The following values are all machine-learning estimates of the named functional's results, rather than calculations or measurements. Some random noise has been added.

With exchange and correlation described by estimated r2SCAN, the minimum segregation energy (interface minus semiconductor interior, at the most favourable site) for the Cl interstitial at the interface between TiAl3 (D022) and Ge(111) (remark: an idealized interface) is about -2.2 eV.
In this work, the dopant segregation energy (best interface site relative to the semiconductor interior, negative if the interface is preferred) for interstitial vanadium at the junction of Ti3Au and Si(001) (remark: an idealized interface) at the estimated r2SCAN level is -2.33 eV.
The estimated r2SCAN result for the solute segregation energy (energy with the dopant at its preferred interface site less that with it in the semiconductor) of interstitial Pt at the boundary between Si(111) and a film of CaGe2 (remark: an idealized interface) is -0.96 eV.
Estimated r2SCAN puts the dopant segregation energy for interstitial Nb placed at the YRh (relaxed from COD 2310893)-on-Si(111) interface (remark: an idealized interface) at -2.4 eV.
